A fitted model's guesses for materials that may not exist (not simulated directly).

Compound & Symmetry & System & Theory & Surface energy [J m-2] \\
\hline
Ga6Al7 & C2/m & (11-2) surface plane & ML-r2SCAN & 0.64 \\
K2Sc2SnS6 & C2/m & (201) surface plane & ML-r2SCAN+rVV10 & 0.48 \\
lithium dihydrogen phosphate & Pna21 & (100) surface plane & ML-r2SCAN & 0.37 \\
SrLiBi & P63/mmc & (20-23) surface plane & ML-r2SCAN & 0.62 \\
Sc2ZrIr3 & P4/mmm & (211) surface plane & ML-r2SCAN & 1.94 \\
Mg10Zr15Zn2Cu3 & P3m1 & (0001) surface plane & ML-r2SCAN & 1.06 \\
Cs2NaLuBr6 & Fm-3m & (100) surface plane & ML-r2SCAN+rVV10 & 0.27 \\
ordered Sr0.75Ca0.25Mg2As2O8 & P-3 & (02-21) surface plane & ML-r2SCAN & 0.93 \\
ZnWSiN4 & R3m & (11-20) surface plane & ML-r2SCAN & 1.82 \\
BaInTaO5 & C2/c & (100) surface plane & ML-r2SCAN & 0.82 \\
KMgBi & Pnma & (111) surface & ML-r2SCAN+rVV10 & 0.46 \\
Rb5BaGeNbSe8 & Pc & (100) surface plane & ML-r2SCAN+rVV10 & 0.30 \\